Machine-learning estimates, not calculations

tetragonal SrTiO3 in I4/mcm, Ba on Ti's site next to interstitial Sr by ML-estimated HSE → pair binding energy for Ba_Ti²⁻ + Sr_i²⁺ -> (Ba_Ti–Sr_i)⁰ (energy released on pairing) 0.35 eV
corundum (Al2O3), (Sb_Al + Ti_Al) complex by ML-predicted HSE → pair binding energy for Fermi level in the middle of the gap (energy released on pairing) 0.14 eV
alpha-quartz SiO2 in P3221, #154, (As_O + Y_Si) complex by surrogate HSE (remark: shallow levels aren't counted) → (3+/2+) defect level above the top of the valence band 1.05 eV
baddeleyite (ZrO2), (Ga_Zr + W_Zr) complex by ML-estimated HSE (remark: shallow levels aren't counted) → (1+/0) defect level above the top of the valence band 3.24 eV
ZB InP, (P_In + K_i) complex by ML-predicted HSE → pair binding energy for Fermi level in the middle of the gap (energy released on pairing) -0.26 eV
monoclinic HfO2 in P21/c, #14, (W_Hf + Fe_i) complex by ML-HSE → pair binding energy for neutral defects (energy released on pairing) 0.42 eV
3C-SiC, (Sn_C + H_i) complex by ML-estimated HSE (remark: shallow levels aren't counted) → (1+/1-) defect level above the top of the valence band 1.93 eV
tetragonal rutile SnO2, (C_O + Zn_Sn) complex by estimated HSE → pair binding energy for C_O²⁺ + Zn_Sn²⁻ -> (C_O–Zn_Sn)⁰ (energy released on pairing) 2.81 eV